ML-r²SCAN+rVV10 predicts that Pm-3m CsPbCl3 (100) grown on P42/mnm SnO2 (100) (remark: this method failed a lab check) has a work of separation of 0.61 J m⁻².
ML-r²SCAN+rVV10 gives Pm-3m Ti3InN (100) grown on Immm Na2PtO2 (001) (remark: this method failed a lab check) a work of separation of 1.80 J m⁻².
ML-r²SCAN+rVV10 predicts that Fm-3m Cu(100) on P-3m1 SrMg2N2(0001) (remark: this method failed a lab check) has a work of separation of 1.42 J m⁻².
ML-r²SCAN+rVV10 predicts that Pnma Ni2Si (001) grown on Pnma GeS (100) (remark: this method failed a lab check) has a work of separation of 1.47 J m⁻².
ML-r²SCAN+rVV10 predicts that P41212 MgAs4 (101) grown on Pnma Cr3C2 (001) (remark: this method failed a lab check) has a work of separation of 2.31 J m⁻².
ML-r²SCAN+rVV10 predicts that P63/mmc Ti2GaC (0001) grown on Im-3m Sc (111) (remark: this method failed a lab check) has a work of separation of 3.25 J m⁻².
ML-r²SCAN+rVV10 gives Ibam Ba2ZnSb2 (110) grown on F-43m CdTe (100) (remark: this method failed a lab check) a work of separation of 0.74 J m⁻².
ML-r²SCAN+rVV10 gives Fm-3m NaBr(100) on Pbcn Rh2S3(001) (remark: this method failed a lab check) a work of separation of 0.47 J m⁻².
ML-r²SCAN+rVV10 predicts that P-3m1 ZrS2 (0001) grown on Fm-3m CaO (100) (remark: this method failed a lab check) has a work of separation of 0.41 J m⁻².
ML-r²SCAN+rVV10 gives Pm-3m TiIr3 (110) grown on P-6m2 WC (10-10) (remark: this method failed a lab check) a work of separation of 5.24 J m⁻².
ML-r²SCAN+rVV10 gives Pm-3m VIr3(100) on Pbcn V2C(111), fit 2 (remark: this method failed a lab check) a work of separation of 5.43 J m⁻².
ML-r²SCAN+rVV10 gives P42/mnm TaO2 (110) grown on Ibam Ba2ZnAs2 (010) (remark: this method failed a lab check) a work of separation of 0.99 J m⁻².
ML-r²SCAN+rVV10 predicts that P63/mmc C (0001) grown on I4/mcm W5Si3 (110) (remark: this method failed a lab check) has a work of separation of 0.54 J m⁻².
ML-r²SCAN+rVV10 gives Fm-3m Ag (111) grown on Cmc21 BaZnF4 (110) (remark: this method failed a lab check) a work of separation of 0.56 J m⁻².
ML-r²SCAN+rVV10 gives P-3m1 La2O3 (0001) grown on Pmn21 Ag3PSe4 (010) (remark: this method failed a lab check) a work of separation of 0.53 J m⁻².
ML-r²SCAN+rVV10 predicts that Fm-3m MgO (100) grown on Pm-3m HoTl (110), fit 2 (remark: this method failed a lab check) has a work of separation of 0.95 J m⁻².
ML-r²SCAN+rVV10 gives R-3c NaNO3 (11-20) grown on F-43m InP (111)A, fit 2 (remark: this method failed a lab check) a work of separation of 0.42 J m⁻².
ML-r²SCAN+rVV10 predicts that P42/n Nb3Si (100) grown on I41/amd CaCrO4 (100) (remark: this method failed a lab check) has a work of separation of 2.73 J m⁻².
ML-r²SCAN+rVV10 gives Pnma SrZrO3 (001) grown on F-43m GaSb (111)B, fit 2 (remark: this method failed a lab check) a work of separation of 1.00 J m⁻².
ML-r²SCAN+rVV10 gives P4mm BaTiO3(110) on R-3m RbTmO2(0001) (remark: this method failed a lab check) a work of separation of 0.39 J m⁻².
ML-r²SCAN+rVV10 predicts that P21/m ZrS3 (001) grown on Pnma LaBO3 (101) (remark: this method failed a lab check) has a work of separation of 0.36 J m⁻².
ML-r²SCAN+rVV10 gives Fm-3m GeTe (111) grown on P4/nmm AcOBr (001) (remark: this method failed a lab check) a work of separation of 0.26 J m⁻².
ML-r²SCAN+rVV10 gives Pmn21 TaIrTe4(001) on P212121 BaGeO3(001) (remark: this method failed a lab check) a work of separation of 0.30 J m⁻².
ML-r²SCAN+rVV10 predicts that Fm-3m BaF2 (111) grown on Pm-3m Sr3BiN (110) (remark: this method failed a lab check) has a work of separation of 0.46 J m⁻².